Approximate values from a learned model for real and hypothetical materials (not simulated directly)

crystal & symmetry & method & atomic volume [Å³/atom] \\
\hline
trigonal Cs$_{7}$K$_{21}$Na$_{17}$AsP$_{14}$ & P3m1 & ML-r²SCAN+rVV10 & 31.1 \\
H19C7Se7NO & Pm-3m & ML-HSE06 & 12.6 \\
HfTeO3 & R3m & ML-r²SCAN+rVV10 & 15.5 \\
triclinic Ba$_{3}$Y$_{8}$CaF$_{32}$ & P1 & ML-PBE0 & 13.8 \\